ML-r2SCAN+rVV10 gives amorphous magnesium boron zinc oxide (B/(Mg+B+Zn) = 0.23, Zn/(Mg+B+Zn) = 0.09) (remark: a learned potential made the glass) a formation energy relative to the pure elements of -2.72 eV/atom.
ML-HSE06 + spin-orbit coupling predicts that the junction between In0.6875Al0.3125As0.3125P0.6875 and AlAs on GaAs0.8125Sb0.1875(001) (remark: this method failed a lab check) has an Ev(In0.6875Al0.3125As0.3125P0.6875) - Ev(AlAs) of 0.11 eV.
ML-r2SCAN with HSE06 band edges predicts that Pd2Si on 6H-SiC(0001) (remark: this method failed a lab check) has an n-SBH of 1.39 eV.
ML-r2SCAN+rVV10 with HSE06 band edges gives P6_3/mmc CuAlO2(10-10) on Fd-3m Si(110) an Ev(CuAlO2) - Ev(Si) of -1.32 eV.
ML-r2SCAN+rVV10 gives R-3m NaTmS2(10-11) covered by Fd-3m MgAl2O4(100) (remark: this method failed a lab check) a work of interfacial separation of 1.62 J m⁻².
ML-r²SCAN gives Sc3Ga5O12 (Pm) an estimated band gap of 3.76 eV.
ML-r²SCAN predicts that AsNi14P48V3 (Fm-3m) has a shear modulus G of 88 GPa.
ML-r2SCAN+rVV10 with HSE06 band edges predicts that P4/mmm CoPt(100) on a Fd-3m ZnGa2O4(111) substrate (remark: this method failed a lab check) has an n-SBH of 0.99 eV.
ML-r²SCAN gives Pt2Cd (P63/mmc) a shear modulus G of 52 GPa.
ML-r2SCAN+rVV10 gives a (11-1)-oriented surface of Ag8Ge3Hg4MoSe16 (Cm) a surface energy of 0.34 J m⁻².
ML-HSE06 predicts that O8ScTa2Y (Imm2) has an estimated band gap of 5.02 eV.
ML-r²SCAN gives a neutral missing Rh atom (v_Rh) in Fe6Pd5Rh (Immm) (Rh-rich) a defect formation energy of 1.81 eV.